Estimated by a model fitted to DFT

crystal	space group	case	functional	result
diamond	-	N on C's site next to interstitial Co	surrogate HSE06	pair binding energy (N_C(0) + Co_i(+1) → N_C–Co_i(+1)) 1.16 eV
monoclinic HfO2	-	P_Hf-O_i complex	ML-predicted HSE06	energy gain upon P_Hf(-3) + O_i(-2) → P_Hf–O_i(-5) -0.51 eV
α-quartz SiO2	-	Cu_i-K_i complex	ML-predicted HSE06	binding energy (attraction positive) for Cu_i(-1) + K_i(-1) → Cu_i–K_i(-2) 0.01 eV
wurtzite GaN	-	complex of interstitial Mn and Mo on the Ga sublattice at nearest-neighbour separation	estimated HSE06	binding energy of the complex formed via Mo_Ga(0) + Mn_i(0) + e⁻ → Mo_Ga–Mn_i(-1) 1.15 eV
3C-SiC	F-43m	silver on the carbon site next to a Li_i interstitial	surrogate HSE06	binding energy (attraction positive) for Ag_C(-2) + Li_i(+1) → Ag_C–Li_i(-1) 1.81 eV
α-Al2O3	-	Si_Al-Cu_i pair	ML-estimated HSE06	complex binding energy with E_F at the valence band's top -1.03 eV
β-Ga2O3	-	F on O's site next to Zr on Ga's site	ML-estimated HSE06	binding energy for F_O(+1) + Zr_Ga(+1) → F_O–Zr_Ga(+2) -0.62 eV
bixbyite In2O3	-	S on O's site next to Ti on In's site	ML-estimated HSE06	binding energy (positive if they attract) (S_O(+4) + Ti_In(+1) → S_O–Ti_In(+5)) -0.59 eV
sinoite (Si2N2O)	-	Ca at a Si site beside As in place of one Si atom	estimated HSE06	binding energy at E_F = mid-gap 1.86 eV
silicon	-	O_i defect as a nearest neighbour of interstitial Fe	estimated HSE06	energy lowering upon pairing, Fe_i(+1) + O_i(0) → Fe_i–O_i(+1) 0.44 eV
m-ZrO2	-	Cl on O's site next to S on O's site	ML-HSE06	reaction energy gain for Cl_O(+1) + S_O(+2) → Cl_O–S_O(+3) 0.27 eV
β-Si3N4	-	O occupying one N site as a nearest neighbour of an interstitial Na atom	ML-estimated HSE06	pair binding energy at total charge +2 -0.89 eV
diamond-cubic Ge	Fd-3m	Ca on Ge's site next to interstitial F	surrogate HSE06	Fermi-level-dependent binding energy at the valence band's top 1.3 eV
SiGe, ordered as zinc blende (the real alloy is random)	-	complex of Be on the Si sublattice and Ag occupying one Si site at nearest-neighbour separation	ML-estimated HSE06	energy gain upon Ag_Si(+1) + Be_Si(-2) → Ag_Si–Be_Si(-1) 0.62 eV